Approximate values from a learned model for real and hypothetical materials.

Within ML-r2SCAN, PbBAsO₅ [P3₁21, No. 152] is found to have a hole DOS effective mass of 5.2 mₑ. intermetallic Ca₃MnTa [P2₁/m, No. 11] was studied in ML-r2SCAN, where its v_m equals 2.26 km s⁻¹. Within ML-r2SCAN+rVV10, Cu(111) on BaSO4(001) (baryte structure) is found to have a metal–substrate distance of 2.22 Å. Fr₂CsAlF₆ (francium cesium aluminum fluoride) [I-4, No. 82] was studied in ML-r2SCAN + spin-orbit coupling, where its valence-band spin-splitting constant equals 0.0970 eV Å. LaCu₂O₄ (lanthanum copper oxide) [P2/m, No. 10] was studied in ML-HSE06, where its RI equals 2.34. SrMgC₂O₆ [F-43m, No. 216] was studied in ML-r2SCAN + spin-orbit coupling, where its conduction-band spin splitting Δ_c equals 0.0 meV. Within ML-r2SCAN+U, Na₂Mn₃CoBO₉ [P2/m, No. 10] is found to have a highest magnetic moment on any atom of 3.40 μB. intermetallic Sc₄MnRh₃ [I4/mmm, No. 139] was studied in ML-r2SCAN, where its logarithmic volume derivative of the magnetic moment equals 0.62.